| formula | functional | remark | barrier height ΦBn [eV] |
|---|---|---|---|
| YPd3 on Si(110) | ML-r2SCAN with HSE06 band edges | this method failed a lab check | 0.58 |
| CuZn on O-terminated diamond(111) | ML-r2SCAN with HSE06 band edges | this method failed a lab check | 4.18 |